Machine-learning estimates (not calculations)

[an ML model of the study of adsorption in HSE06 (starting from r2SCAN's structures)] Ti6P2N (space group C2/m), (100) surface: adsorption energy of Cl by HSE06 = -3.08 eV
[ML-r2SCAN] (100) MgGa₂SnN₄ surface (space group #82): ionization energy = 5.04 eV
[ML-r2SCAN with hybrid band edges] a-HfO₁.₇₁N₀.₁₉/SiGe heterojunction (remark: a learned potential made the glass; this method failed a lab check): electron barrier = 1.81 eV
[ML-r2SCAN+rVV10] HfTi₂Rh (space group #71): energy of formation = -0.47 eV/atom
[ML-r2SCAN+rVV10 with HSE06 band edges] single-layer WSi₂N₄ supported on Re(101̄0) (remark: this method failed a lab check): electron barrier = 0.76 eV
[ML-r2SCAN with hybrid band edges] a-La₂Zr₂O₇/GaN heterojunction (remark: a learned potential made the glass; this method failed a lab check): electron barrier = 1.67 eV
[ML-r2SCAN+rVV10] (021) BaYSnP₃ surface (space group #63), from the bulk band edges: ionization energy = 4.07 eV
[ML-r2SCAN] a-HfO₂/crystalline Ni₃Cr interface (remark: a learned potential made the glass): unrelaxed work of separation = 2.27 J/m²
[ML-r2SCAN] Y₂Zr₃Ta₂C₆ (space group #166): shear modulus = 120 GPa
[ML-r2SCAN with HSE06 band edges] IrSn–AlN(0001̄) interface (remark: this method failed a lab check): electron barrier = 3.20 eV
[ML-HSE06] Ge₂Mn₃Ti(PO₄)₆ (space group #1): predicted band gap = 1.52 eV
[ML-r2SCAN] MgY₂O₃ (space group #71): predicted band gap = 0.00 eV
[ML-HSE06] Ba₂Co₂GaH₁₁ (space group #145): predicted band gap = 2.28 eV
[ML-HSE06] SrAgSF (space group P4/nmm): electronic permittivity = 4.49
[ML-RPBE] (111) Ca₄TePd₄O surface (space group #10): adsorption energy of OH by RPBE = -1.03 eV
[ML-r2SCAN+rVV10] BaPdCl₆ (space group #15): energy of formation = -1.53 eV/atom
[ML-r2SCAN] FeNi₈Pd₃ (space group #6), palladium–iron anti-site defect pair, charge: 0: energy to exchange two nearby atoms = -0.13 eV
[ML-r2SCAN+rVV10] (102) AgInTeS surface (space group #24): surface energy = 0.44 J/m2
[ML-r2SCAN+rVV10] Ag (space group #166), dilute Fe impurity: heat of solution from its element = 1.25 eV
[ML-HSE06] Y₂PdSb₂ (space group #63): predicted band gap = 0.00 eV
[ML-HSE06 on a learned potential's paths] Ga₃InN₄ (space group #8), vacancy-mediated nitrogen self-diffusion, ion charge: -3, path: the easiest: migration barrier = 2.11 eV
[ML-r2SCAN] (010) CaMgSi surface (space group #9): ionization energy = 3.37 eV
[ML-r2SCAN] MgPAlS₄ (space group #82): electronic permittivity = 4.48
[ML-r2SCAN] NaCuPd2Rh2Au (space group P4/nmm): energy of formation = -0.04 eV/atom